Pb(111) on LiYF4(112) (scheelite structure) by ML-r2SCAN+rVV10 (remark: this method failed a lab check) → work of separation 0.26 J/m²
Ir(111) coating on V-terminated SrVO3(001) by ML-r2SCAN+rVV10 (remark: this method failed a lab check) → work of separation 1.74 J/m²
Cr(110) on GeO2(0001) (quartz structure) by ML-r2SCAN+rVV10 (remark: this method failed a lab check) → work of separation 1.75 J/m²
Fe(110) coating on NiGe(210) by ML-r2SCAN+rVV10 (remark: this method failed a lab check) → work of separation 3.22 J/m²
Rh(001) coating on Co-terminated CoSi(111) by ML-r2SCAN+rVV10 (remark: this method failed a lab check) → work of separation 4.65 J/m²
Rh(111) coating on Mo2N(101) by ML-r2SCAN+rVV10 (remark: this method failed a lab check) → work of separation 4.04 J/m²
Ni(111) on NaF(001) (rock salt structure) by ML-r2SCAN+rVV10 (remark: this method failed a lab check) → work of separation 0.42 J/m²
CuPd(110) coating on Mo2C(111) by ML-r2SCAN+rVV10 (remark: this method failed a lab check) → work of separation 3.41 J/m²
Sb(0001) coating on ZnGa2O4(001) by ML-r2SCAN+rVV10 (remark: this method failed a lab check) → work of separation 0.48 J/m²
Na(110) coating on LaGaO3(100) by ML-r2SCAN+rVV10 (remark: this method failed a lab check) → work of separation 0.93 J/m²
Zn(0001) coating on baddeleyite-structured HfO2(111) by ML-r2SCAN+rVV10 (remark: this method failed a lab check) → work of separation 0.60 J/m²
Cd(0001) coating on Ta-terminated tungsten carbide-structured TaN(0001) by ML-r2SCAN+rVV10 (remark: this method failed a lab check) → work of separation 3.04 J/m²